# Properties predicted by machine learning for possibly hypothetical materials

Within ML-r2SCAN, Tc2Sc3Y3Na3K3O16 [No. 2] is found to have an elastic modulus c13 of 59 GPa.

CuIr4Ba2Si3 [No. 115] was studied in ML-r2SCAN, where its elastic modulus c13 equals 99 GPa.

NbCoBaO5 [No. 2] was studied in ML-r2SCAN+U, where its elastic modulus c13 equals 50 GPa.

Ti3Ba4O10 [No. 139] was studied in ML-r2SCAN, where its elastic modulus c13 equals 80 GPa.

Rh12Pd4NiU4Y3 [No. 194] was studied in ML-r2SCAN, where its elastic modulus c13 equals 117 GPa.

Pd4SrAs3 [No. 123] was studied in ML-r2SCAN, where its elastic modulus c13 equals 88 GPa.

InCd12Na [No. 46] was studied in ML-r2SCAN, where its elastic modulus c13 equals 35 GPa.

Within ML-r2SCAN, Sr2CdZn4Ge3 [Cm] is found to have an elastic modulus c13 of 34 GPa.

Within ML-r2SCAN+U+rVV10, Mn3NiO7 [No. 148] is found to have an elastic modulus c13 of 47 GPa.

Within ML-r2SCAN, SrIr4Zn4 [I4/m] is found to have an elastic modulus c13 of 110 GPa.

Within ML-r2SCAN+U, EuP5O14 [No. 14] is found to have an elastic modulus c13 of 27 GPa.

Within ML-r2SCAN+rVV10, C8H12HgSn2Se2 [No. 15] is found to have an elastic modulus c13 of 9 GPa.